A fitted model's guesses for materials that may not exist (not simulated directly)

| Formula | Theory | Remark | Vt shift [V] |
|---|---|---|---|
| amorphous SiO2/HfO2 with an oxide layer of 75% Gd and 25% Mg | ML-r2SCAN | a learned potential made the glass; this method failed a lab check; the HfO2 is largely crystalline | -0.439 |
| stack with a mixed oxide of samarium (50%) and praseodymium (50%) between amorphous SiO2 and amorphous HfO2 | ML-r2SCAN | a learned potential made the glass; this method failed a lab check; the HfO2 is largely crystalline | -0.565 |
| stack with a mixed oxide of uranium (75%) and cesium (25%) between amorphous SiO2 and amorphous HfO2 | ML-r2SCAN | a learned potential made the glass; this method failed a lab check; the HfO2 is largely crystalline | -0.551 |
| amorphous SiO2–HfO2 dielectric stack whose Al–Sm–O interlayer contains 3.6×10¹⁴ cations per square centimetre (50% Al and 50% Sm) | ML-r2SCAN | a learned potential made the glass; this method failed a lab check; the HfO2 is largely crystalline | -0.253 |
| stack with Ce oxide between amorphous SiO2 and amorphous HfO2 | ML-r2SCAN | a learned potential made the glass; this method failed a lab check; the HfO2 is largely crystalline | -0.486 |
| stack with a mixed oxide of boron (75%) and lutetium (25%) between amorphous SiO2 and amorphous HfO2 | ML-r2SCAN | a learned potential made the glass; this method failed a lab check; the HfO2 is largely crystalline | -0.185 |
| stack with a mixed oxide of niobium (50%) and radium (50%) between amorphous SiO2 and amorphous HfO2 | ML-r2SCAN | a learned potential made the glass; this method failed a lab check; the HfO2 is largely crystalline | -0.772 |
| stack with a mixed oxide of protactinium (75%) and lithium (25%) between amorphous SiO2 and amorphous HfO2 | ML-r2SCAN | a learned potential made the glass; this method failed a lab check; the HfO2 is largely crystalline | -0.410 |
| stack with a mixed oxide of europium (50%) and gadolinium (50%) between amorphous SiO2 and amorphous HfO2 | ML-r2SCAN | a learned potential made the glass; this method failed a lab check; the HfO2 is largely crystalline | -0.451 |
| amorphous SiO2/HfO2 with an oxide layer of Tl, at 10.9×10¹⁴ cations/cm² | ML-r2SCAN | a learned potential made the glass; this method failed a lab check; the HfO2 is largely crystalline | -1.157 |
| stack with a mixed oxide of actinium (75%) and sodium (25%) between amorphous SiO2 and amorphous HfO2 | ML-r2SCAN | a learned potential made the glass; this method failed a lab check; the HfO2 is largely crystalline | -0.920 |
| stack with a mixed oxide of actinium (50%) and niobium (50%) between amorphous SiO2 and amorphous HfO2 | ML-r2SCAN | a learned potential made the glass; this method failed a lab check; the HfO2 is largely crystalline | -0.388 |
| stack with a mixed oxide of technetium (50%) and tin (50%) between amorphous SiO2 and amorphous HfO2 | ML-r2SCAN | a learned potential made the glass; this method failed a lab check; the HfO2 is largely crystalline | -0.101 |
| stack with a mixed oxide of cesium (50%) and molybdenum (50%) between amorphous SiO2 and amorphous HfO2 | ML-r2SCAN | a learned potential made the glass; this method failed a lab check; the HfO2 is largely crystalline | -1.286 |
| a-SiO2/SrO_x/a-HfO2 (3.6×10¹⁴ Sr atoms/cm² in the interlayer) | ML-r2SCAN | a learned potential made the glass; this method failed a lab check; the HfO2 is largely crystalline | -1.148 |
| amorphous SiO2–HfO2 dielectric stack whose Mg–V–O interlayer contains 10.9×10¹⁴ cations per square centimetre (50% Mg and 50% V) | ML-r2SCAN | a learned potential made the glass; this method failed a lab check; the HfO2 is largely crystalline | -0.202 |
| stack with a mixed oxide of holmium (75%) and thallium (25%) between amorphous SiO2 and amorphous HfO2 | ML-r2SCAN | a learned potential made the glass; this method failed a lab check; the HfO2 is largely crystalline | -0.557 |
| stack with a mixed oxide of vanadium (75%) and titanium (25%) between amorphous SiO2 and amorphous HfO2 | ML-r2SCAN | a learned potential made the glass; this method failed a lab check; the HfO2 is largely crystalline | -0.220 |
| stack with a mixed oxide of strontium (75%) and zirconium (25%) between amorphous SiO2 and amorphous HfO2 | ML-r2SCAN | a learned potential made the glass; this method failed a lab check; the HfO2 is largely crystalline | -0.946 |
| amorphous SiO2/HfO2 with an oxide layer of 50% V and 50% Lu | ML-r2SCAN | a learned potential made the glass; this method failed a lab check; the HfO2 is largely crystalline | -0.120 |
| stack with a mixed oxide of barium (75%) and cesium (25%) between amorphous SiO2 and amorphous HfO2 | ML-r2SCAN | a learned potential made the glass; this method failed a lab check; the HfO2 is largely crystalline | -1.566 |
| a-SiO2/BO_x/a-HfO2 (3.6×10¹⁴ B atoms/cm² in the interlayer) | ML-r2SCAN | a learned potential made the glass; this method failed a lab check; the HfO2 is largely crystalline | -0.140 |
| stack with a mixed oxide of gallium (75%) and barium (25%) between amorphous SiO2 and amorphous HfO2 | ML-r2SCAN | a learned potential made the glass; this method failed a lab check; the HfO2 is largely crystalline | -0.409 |